Learned estimates of DFT results for materials that may not exist (not calculations).

[ML-DFT-r2SCAN] Y2ZnS4 in P21/m: electron band mass = 0.53 m_e
[ML-DFT-r2SCAN] Ag1 La1 Pd2 in R-3m: bulk modulus = 97 GPa
[ML-r2SCAN+rVV10] P-3m1 PtTe2(0001) on Im-3m W(110), fit 2 (remark: this method failed a lab check): interfacial work of separation = 2.00 J/m²
[ML-DFT-r2SCAN] Bi1 Hf1 O6 Ta1 in Pna21, (010) surface: ionisation energy = 6.56 eV
[ML-DFT-r2SCAN] Be1 N2 Sr1 Zn1 in Fmmm: electron band mass = 0.37 m_e
[ML-DFT-r2SCAN] C1 P2 Zr4 in P-62m, neutral Va_P center, P-rich: E_f = 4.05 eV
[ML-r2SCAN+rVV10] Fm-3m KI(100) on I4/mmm BaO2(001) (remark: this method failed a lab check): interfacial work of separation = 0.29 J/m²
[ML-DFT-r2SCAN] Al1 Ba5 In1 O6 Te2 in Pnma: estimated electronic band gap = 2.42 eV
[ML-DFT-r2SCAN] a-Al2O3 with a NiZr metal gate, interfacial oxygen 2 nm⁻² (remark: a learned potential made the glass): work of separation with slabs frozen at the interface geometry = 3.11 J/m²
[ML-DFT-PBEsol] Hf4TlC2Bi3 in Amm2: bulk modulus = 57 GPa
[ML-r2SCAN+rVV10 with HSE06 band edges] bcc Mo(110) deposited on trigonal SrZn2As2(10-11) (remark: this method failed a lab check): n-type Schottky barrier height = 0.37 eV
[ML-r2SCAN+rVV10] Ag1 H4 N1 O2 Si6 in P21: electron band mass = 1.03 m_e
[ML-r2SCAN+rVV10 with HSE06 band edges] fcc Ag(100) deposited on trigonal ZrS2(0001) (remark: this method failed a lab check): n-type Schottky barrier height = 0.24 eV
[ML-DFT-r2SCAN] In1 K3 Na2 O4 in P21/c, temperature: 300: isotopically pure average lattice thermal conductivity at room temperature (r2SCAN, BTE) = 1.24 W/m-K
[ML-r2SCAN+rVV10] hexagonal BaAg5(0001) on a cubic YB6(111) substrate (remark: this method failed a lab check): interfacial work of separation = 1.49 J/m²
[ML-DFT-r2SCAN] Cd1 In1 S2 Sb1 Zn1 in C2: ε_elec from r2SCAN = 8.3